Values estimated by a neural network for possibly hypothetical materials.

With ML-r2SCAN+rVV10, we obtain for a dilute solid solution of tungsten in Y (yttrium) in R-3m a heat of solution from its element of 1.89 eV.

Calculations on fluorine replacing oxygen in BaMoO4 (barium molybdate(VI)) in I41/a with ML-HSE06 hybrid DFT (remark: further charges may be stable) yield a transition level above valence band (0/-1) of 5.30 eV.

With ML-r2SCAN meta-GGA, we obtain for KPt4Zn2 in P4/mmm a predicted band gap of 0.00 eV.

Calculations on a Pm-3m FeCo(110)/C2/m TiSb2(001) junction with ML-r2SCAN+rVV10 (remark: this method failed a lab check) yield a work of separation of 2.81 J/m².

Calculations on a neutral palladium vacancy in PuPd3Ta2 in P6/mmm (palladium chemical potential at its upper limit) with ML-r2SCAN meta-GGA yield a formation energy of 2.49 eV.

Calculations on C6H9BrN2O6P2 in P-1 with ML-r2SCAN+rVV10 yield an electron effective mass of 9.9 m_e.

With ML-r2SCAN, quasi-harmonic to first order, we obtain for Ni6ZnSb in P-6m2 a mean linear thermal expansion at 300 K by r2SCAN of 13.3 10⁻⁶/K.

Calculations on Ba2VReO8 in I-4 with ML-r2SCAN meta-GGA (remark: without LO-TO splitting) yield a highest zone-center phonon of 957 cm-1.

Calculations on Ta2MoTcNi2B4 in Pmm2 with ML-r2SCAN meta-GGA yield a resistivity at 300 K of 46.4 μΩ cm.

Calculations on Sb on Si's site in Ga4SiSb2Te in I-42m with ML-HSE06 hybrid DFT (remark: further charges may be stable) yield a transition level above valence band (+1/0) of 1.09 eV.

Calculations on Sc2USn2O10 in Pmn21 with ML-r2SCAN, without spin-orbit coupling, over all directions yield an electron effective mass of 22.5 m_e.

With ML-r2SCAN+rVV10, we obtain for Ca2GaSbSe5 in Cmc21 (T = 300 K) an isotopically pure lattice thermal conductivity of 1.02 W/(m K).

Calculations on a (211)-oriented surface of MnFe5In2 in P-4m2 with ML-r2SCAN meta-GGA yield a surface energy of 1.43 J/m2.

Calculations on Tl2La4Co2S5 in I4/mmm with ML-r2SCAN meta-GGA yield a formation energy of -1.58 eV/atom.

With an ML model of a learned potential, we obtain for amorphous Si28.4Mg11O46N14.5 a density of 2.62 g/cm³.

With ML-r2SCAN meta-GGA, we obtain for Zr4Zn3Pt in P4/mmm a shear modulus of 35.5 GPa.

With ML-r2SCAN with HSE06 band edges, we obtain for oxygen replacing antimony in Ti2FePtSb2 in I-42d (remark: further charges may be stable) a transition level above valence band (+1/0) of 0.36 eV.

Calculations on amorphous Ga0.8Nd0.2O1.5 deposited on GaN with ML-r2SCAN with hybrid band edges (remark: a learned potential made the glass; this method failed a lab check; 4f levels left out) yield an electron barrier of 0.71 eV.

With ML-r2SCAN with HSE06 band edges, we obtain for the oxygen self-interstitial in YBiSiO5 in Pbca (remark: further charges may be stable) a transition level above valence band (0/-1) of 2.17 eV.

With ML-r2SCAN meta-GGA, we obtain for the (011) surface of La11Mg9Ni4 in Cmmm an adsorption energy of CO by r2SCAN of -2.54 eV.

With ML-r2SCAN meta-GGA, we obtain for La16Pd31SnB32C16 in I-42m a formation energy of -0.59 eV/atom.

Calculations on TiNb2Zn6 in P6/mmm with ML-r2SCAN meta-GGA yield a plasma frequency of 3.03 eV.

Calculations on amorphous Ti91Zr9 oxide with ML-r2SCAN+rVV10 (remark: a learned potential made the glass) yield a Young's modulus of 126 GPa.

Calculations on RuAl(110) in contact with CaTiO3(001) with ML-r2SCAN+rVV10 (remark: this method failed a lab check) yield a work of separation of 1.37 J/m².

With ML-r2SCAN meta-GGA, we obtain for Li8Ag32AuF39 in P4 a predicted band gap of 0.25 eV.

Calculations on CaAl2SiO6 in P2/c with ML-r2SCAN meta-GGA yield a mean lattice thermal conductivity with one isotope of each element at 300 K by the Boltzmann equation in r2SCAN of 6.4 W/(m K).

With ML-DFT (PBEsol), we obtain for the (041) surface of MgY8 in Cmcm a surface energy of 1.04 J/m2.

With ML-r2SCAN+rVV10 with HSE06 band edges, we obtain for a P31c Ge3N4(10-10)/I-42d ZnSnAs2(110) stack a valence offset (film less substrate) of -1.37 eV.

Calculations on CaHf2TeO8 in Cmmm with ML-r2SCAN meta-GGA yield a hole mass of 2.09 m_e.

With ML-r2SCAN+rVV10, we obtain for a (010)-oriented surface of Ba6Au5Bi in Immm a surface energy of 0.53 J/m2.

Calculations on K3Tl3NiF8 in R-3m with ML-r2SCAN+U yield a hole mass of 4.1 m_e.

Calculations on a dilute solid solution of arsenic in Pd (palladium) in Fm-3m with ML-r2SCAN meta-GGA yield a heat of solution from its element of -0.95 eV.